# Machine-learning estimates (not first-principles results)

amorphous P12Si48Zr40; ML-DFT-r2SCAN (remark: a learned potential made the glass); density (d): 5.10 g/cc
Ge2MgSnTe4 in I-42m; ML-r²SCANh; formation energy from the elements: -0.27 eV/atom
SrLaGaO4 in P212121; ML-DFT-r2SCAN; directionally averaged lattice thermal conductivity κl at 300 K for a monoisotopic composition (Peierls–Boltzmann equation, r2SCAN): 2.49 W/m-K
PtSn2 in contact with cadmium sulfide (000-1); ML-r²SCAN with HSE06 band edges (remark: this method failed a lab check); n-type Schottky barrier height: 0.44 eV
amorphous Ni64Ti36; ML-DFT-r2SCAN (remark: a learned potential made the glass; the modulus is about 15% above a fully relaxed glass's); Young's modulus: 122 GPa
NaNb3O8 in Pmma; ML-DFT-r2SCAN; conduction-band effective mass: 0.84 m_e
SrTa2V2O11 in R-3m; ML-DFT-r2SCAN; predicted band gap: 3.03 eV
SnTeO4 in P21/c; ML-DFT-r2SCAN; ε∞: 4.85
cobalt aluminide (110) on top of tantalum(V) nitride (110) (pseudobrookite structure); ML-r²SCAN+rVV10 with HSE06 band edges; n-type Schottky barrier height: 0.39 eV
NiSi on AlSb(001); ML-r²SCAN with HSE06 band edges (remark: this method failed a lab check); n-type Schottky barrier height: 0.93 eV
Mg2ZnAsO6 in P21/c; ML-DFT-HSE06; predicted band gap: 0.37 eV
magnesium chloride (0001)/barium stannate (110) heterojunction, lattice match 4; ML-r²SCAN+rVV10 with HSE06 band edges; Ev(MgCl2) - Ev(BaSnO3): -1.29 eV
bismuth(0001) on top of boron nitride (0001) (layered boron nitride structure); ML-r²SCAN+rVV10 (remark: this method failed a lab check); W_sep: 0.28 J m-2
Sc2GeTe3Se in R3m; ML-DFT-r2SCAN; static dielectric constant κ: 47.5
Ba0.5Sr0.5Hf0.25Ti0.75O3/KTaO3 on Sr0.5Pb0.5SnO3(001); an ML model of a dielectric-dependent hybrid + spin-orbit coupling (remark: this method failed a lab check); Ec(KTaO3) - Ec(Ba0.5Sr0.5Hf0.25Ti0.75O3): 0.06 eV
Li4TiTe4 in P-3; ML-r²SCAN+rVV10; hole mass: 1.01 m_e